Estimates from a network trained on simulations for known or invented materials

When Be₂NiSe (space group Pmmn, #59) is calculated with ML-DFT (r2SCAN), the plasma frequency is 2.75 eV.
We ran ML-DFT (r2SCAN) on La₃Pt₂Ge₄ (space group C2/m, #12) and found that its plasma frequency is 2.82 eV.
When Ca2LaPd2 (space group P21/m) is calculated with ML-DFT (r2SCAN), the plasma frequency is 2.47 eV.
We ran ML-DFT (r2SCAN) on MnFe2Al3 (space group Pmmm) and found that its plasma frequency is 2.68 eV.
When Sc₃Co₂Pd₃ (space group Cmcm, #63) is calculated with ML-DFT (r2SCAN), the plasma frequency is 2.62 eV.
We ran ML-DFT (r2SCAN) on Sr₅Co₂B₆ (space group R3̄m, #166) and found that its plasma frequency is 1.85 eV.
When NiZn2 (space group P-62m) is calculated with ML-DFT (r2SCAN), the plasma frequency is 6.09 eV.
When SrLa₂Mg (space group P4mm, #99) is calculated with ML-DFT (r2SCAN), the plasma frequency is 2.37 eV.
We ran ML-DFT (r2SCAN) on CoPtGe2 (space group Pmc21) and found that its plasma frequency is 3.00 eV.
We ran ML-DFT (r2SCAN) on Y₂AsP (space group P6₃/mmc, #194) and found that its plasma frequency is 1.67 eV.
We ran ML-DFT (r2SCAN) on LaSc3TaCN4 (space group C2/m) and found that its plasma frequency is 3.87 eV.
When Hf₁₁Sc₆B₄Rh (space group P4/mbm, #127) is calculated with ML-DFT (r2SCAN), the plasma frequency is 1.87 eV.